Estimates, from a fitted model

For each compound: ML-estimated point of fusion [K]; ML-estimated shear modulus [gigapascals]; ML-estimated formation enthalpy [eV/atom]
CoZrSi (P-62m) is 2012 98 -0.9
SiP4O8 is 674 19.7 -2.2
PrK3Br6 is 914 7.0 -2.1
NaCs2I3 is 801 6.5 -1.7
PdK2I6 is 625 4.95 -0.8
YSr is 1199 11.3 0.00
Al2Ge (I4/mcm) is 866 34.7 -0.06
In2Sb is 498 12.2 -0.05
HgGaInTe4 is 969 16.7 -0.37
Rb2SeBr6 (Fm-3m) is 886 7.8 -1.0
Hg3Br4O (P2_13) is 537 7.2 -0.58
Cs6Pt2S7 is 975 8.5 -1.1
Mg23Yb6 is 913 19.4 -0.09
Ni3Sb2S8 is 947 27.3 -0.38
CaCsI3 (Cmcm) is 915 6.7 -1.9
SmKI3 (P6_3cm) is 908 6.5 -1.7
RuSrF6 (R-3m) is 935 24.9 -2.8
PH5 is 124 3.15 0.05
CuSiMo is 1691 103 -0.29
Eu2Cl is 1232 13.6 -1.6
Mo2Ho is 2062 47.6 -0.01
CrAg is 1472 48.0 0.17
Sn0.8Ti0.2O2 is 1868 101 -2.2
Tl2SiP2S6 is 767 10.8 -0.47